ML estimates for possibly hypothetical materials (not simulated directly)

[ML-r2SCAN meta-GGA] Li5Mn3Fe2N5 (Pmn2_1): B_0 = 88 GPa
[ML-r2SCAN with HSE06 band edges] film of Ni3Ge on β-Ga2O3 (001) (remark: this method failed a lab check): electron barrier height = 0.94 eV
[ML-r2SCAN+rVV10] As3In3S8 (R-3m): G-modulus = 11.6 GPa
[ML-DFT (PBEsol)] Hf3Co3B3IrW3 (P1): B_0 = 267 GPa
[ML-r2SCAN meta-GGA] crystalline Ti3MoN4/a-Al2O3 interface, interfacial oxygen 7 nm⁻² (remark: a learned potential made the glass): work of adhesion W_ad for rigid separation = 3.71 J/m²
[ML-r2SCAN meta-GGA] Y8Sc7SbO24 (P-1), (111) surface: surface energy γ = 1.16 J/m²
[ML-r2SCAN+rVV10] non-crystalline silicon lanthanum oxynitride (La/(Si+La) = 0.15, N/(N+O) = 0.66) (remark: a learned potential made the glass): modulus of elasticity in tension = 158 GPa
[ML-r2SCAN on a learned potential's paths] Sr3Sn2O7 (Cmcm), O migration by the vacancy mechanism, charge: -2, path: the easiest: activation barrier for hopping = 0.58 eV
[ML-r2SCAN meta-GGA] Re (P63/mmc), dilute Ga solute: solution energy relative to the elemental solute = 0.36 eV
[ML-r2SCAN, averaged at 300 K, over all directions] Ba2NdTaO6 (C2/m): average effective mass of holes = 3.07 m_e
[ML-r2SCAN meta-GGA] Y7Al2CN4 (10-12) surface (P-3m1): surface energy γ = 1.18 J/m²
[ML-r2SCAN with HSE06 band edges] Sc8V7WO32 (P1), W interstitial, in the growth that favours it most (remark: further charges may be stable): ΔH_f (E_F = E_VBM + E_g/2) = 2.98 eV